compound	theory	remark	result
Fm-3m PbTe(110)/Pnma GdScO3(001) heterointerface	ML-r2SCAN+rVV10 with HSE06 band edges	4f levels left out	VBO (PbTe − GdScO3) 2.24 eV
Fm-3m RbCl(110) on Fm-3m ZrO2(110)	ML-r2SCAN+rVV10 with HSE06 band edges	-	VBO (RbCl − ZrO2) -1.17 eV
P63/mmc Zr2N2S(0001)/P-3m1 CaMg2N2(0001) heterointerface	ML-r2SCAN+rVV10 with HSE06 band edges	-	VBO (Zr2N2S − CaMg2N2) -0.24 eV
Fm-3m KH(110)/I4/mmm Ca4Sb2O(001) heterointerface	ML-r2SCAN+rVV10 with HSE06 band edges	-	VBO (KH − Ca4Sb2O) -2.87 eV
F-43m NbFeSb(110)/Pnma LaYO3(001) heterointerface	ML-r2SCAN+rVV10 with HSE06 band edges	-	VBO (NbFeSb − LaYO3) 3.15 eV
P42/mnm GeO2(110)/P2/c MgWO4(010) heterointerface	ML-r2SCAN+rVV10 with HSE06 band edges	-	VBO (GeO2 − MgWO4) -0.91 eV
P3121 BiPO4(10-10)/R-3 CaSnF6(11-20) heterointerface	ML-r2SCAN+rVV10 with HSE06 band edges	-	VBO (BiPO4 − CaSnF6) 2.91 eV
Cm AlGa3N4(010) [wurtzite (11-20)]/P42/nmc Zn3P2(001) heterointerface	ML-r2SCAN+rVV10 with HSE06 band edges	-	VBO (AlGa3N4 − Zn3P2) -1.97 eV
Pmc21 AlInN2(010) [wurtzite (10-10)] on F-43m CdSe(110)	ML-r2SCAN+rVV10 with HSE06 band edges	-	VBO (AlInN2 − CdSe) -0.45 eV
P-3m1 Nd2O2Se(0001)/R-3m GaGeTe(0001) heterointerface	ML-r2SCAN+rVV10 with HSE06 band edges	4f levels left out	VBO (Nd2O2Se − GaGeTe) -0.11 eV
F-43m BeS(110)/Cmcm Gd3NbO7(100) heterointerface	ML-r2SCAN+rVV10 with HSE06 band edges	4f levels left out	VBO (BeS − Gd3NbO7) 1.36 eV
Pnma La2TiO5(100)/Fm-3m HgF2(110) heterointerface	ML-r2SCAN+rVV10 with HSE06 band edges	-	VBO (La2TiO5 − HgF2) 1.18 eV
F-43m SiGe(110)/P4/nmm LaOF(100) heterointerface	ML-r2SCAN+rVV10 with HSE06 band edges	-	VBO (SiGe − LaOF) 3.84 eV
Pmc21 AlInN2(010) [wurtzite (10-10)]/P4mm PbTiO3(100) heterointerface	ML-r2SCAN+rVV10 with HSE06 band edges	-	VBO (AlInN2 − PbTiO3) 0.19 eV
Fm-3m KF(100)/Pnma Ca2GeO4(100) heterointerface	ML-r2SCAN+rVV10 with HSE06 band edges	-	VBO (KF − Ca2GeO4) -2.22 eV
Fm-3m MnSe(100)/P21/c La2Si2O7(001) heterointerface	ML-r2SCAN+rVV10 with HSE06 band edges	-	VBO (MnSe − La2Si2O7) 3.46 eV